Estimated by a model fitted to DFT

Within ML-estimated r²SCAN+rVV10, a hexagonal La(0001)/rhombohedral Sr₂NBr(0001) stack (remark: this method failed a lab check: work of separation) is found to have a work of separation W_sep of 0.9 J/m².
Within ML-estimated r²SCAN+rVV10, a tetragonal AgGaTe₂(103)/tetragonal CuBSe₂(110) stack is found to have a work of separation W_sep of 0.4 J/m².
Ru(0001) on V2O5(001) (shcherbinaite structure) was studied in ML-estimated r²SCAN+rVV10 (remark: this method failed a lab check: a work of adhesion's change between two substrates), where its work of separation W_sep equals 1.2 J/m².
Within ML-estimated r²SCAN+rVV10, R-3m NaYS2(0001) on C2/m Y2Si2O7(110) is found to have a work of separation W_sep of 0.7 J/m².